Task: estimate the ML-r2SCAN on a learned potential's paths result for Zn migration by the vacancy mechanism in ZnGeO2 [P4/mmm] (charge: 2, path: the easiest).
Answer: migration barrier 0.67 eV

Task: estimate the ML-HSE06 on a learned potential's paths result for oxygen vacancy diffusion in LuO<sub>3</sub>Pr perovskite (ion charge: -2, path: the easiest).
Answer: migration barrier 0.45 eV

Q: What does ML-r2SCAN on a learned potential's paths give for Lu migration by the vacancy mechanism in Sr2Lu6W3O20 [P2/c] (charge: 3, path: the easiest)?
A: The migration barrier is 2.39 eV.

Task: estimate the ML-r2SCAN on a learned potential's paths result for tantalum vacancy diffusion in tantalum silicide Ta<sub>6</sub>Si<sub>5</sub> [Ibam] (path: the easiest).
Answer: migration barrier 3.00 eV

Q: What does ML-HSE06 on a learned potential's paths give for selenium vacancy diffusion in CdMg<sub>2</sub>Se<sub>2</sub>Te [P2<sub>1</sub>/c] (ion charge: -2, path: the easiest)?
A: The migration barrier is 1.20 eV.

Task: estimate the ML-r2SCAN on a learned potential's paths result for iron interstitial migration in titanium iron silicide Ti<sub>4</sub>Fe<sub>4</sub>Si<sub>7</sub> [I4/mmm] (path: the easiest).
Answer: migration barrier 1.05 eV

Q: What does ML-r2SCAN on a learned potential's paths give for magnesium vacancy diffusion in magnesium oxide MgO<sub>2</sub> [I4/mmm] (ion charge: 2, path: the easiest)?
A: The migration barrier is 1.48 eV.

Q: What does ML-r2SCAN+rVV10 on a learned potential's paths give for arsenic interstitial migration in AsNa<sub>3</sub>Se<sub>4</sub> [I-43m] (ion charge: 1, path: the easiest)?
A: The migration barrier is 0.42 eV.

Task: estimate the ML-r2SCAN on a learned potential's paths result for O migration by the vacancy mechanism in NbWO2Cl4 [Cm] (path: the easiest).
Answer: migration barrier 1.24 eV

Q: What does ML-r2SCAN on a learned potential's paths give for copper interstitial migration in copper aluminum sulfide CuAlS<sub>2</sub> [I-42d] (ion charge: 1, path: the easiest)?
A: The migration barrier is 0.08 eV.

Q: What does ML-r2SCAN on a learned potential's paths give for gold interstitial migration in Au<sub>2</sub>HgS<sub>2</sub>Se<sub>2</sub>Si [C2] (ion charge: 1, path: the easiest)?
A: The migration barrier is 0.31 eV.

Q: What does ML-r2SCAN+rVV10 on a learned potential's paths give for germanium vacancy diffusion in indium zirconium germanide InZr<sub>2</sub>Ge<sub>4</sub> [Pmc2<sub>1</sub>] (path: the easiest)?
A: The migration barrier is 0.42 eV.

Task: estimate the ML-r2SCAN on a learned potential's paths result for calcium vacancy diffusion in calcium zirconium oxide CaZrO<sub>3</sub> [Pnma] (ion charge: 2, path: the easiest).
Answer: migration barrier 2.88 eV

Q: What does ML-HSE06 on a learned potential's paths give for sulfur vacancy diffusion in rubidium yttrium actinium sulfide Rb<sub>3</sub>YAc<sub>2</sub>S<sub>6</sub> [C2/m] (ion charge: -2, path: the easiest)?
A: The migration barrier is 1.30 eV.

Q: What does ML-HSE06 on a learned potential's paths give for barium vacancy diffusion in barium indium phosphide BaIn<sub>2</sub>P<sub>2</sub> [P2<sub>1</sub>/m] (ion charge: 2, path: the easiest)?
A: The migration barrier is 1.15 eV.

Q: What does ML-r2SCAN on a learned potential's paths give for chromium interstitial migration in Y<sub>2</sub>Cr<sub>2</sub>Al intermetallic [Fdd2] (path: the easiest)?
A: The migration barrier is 0.61 eV.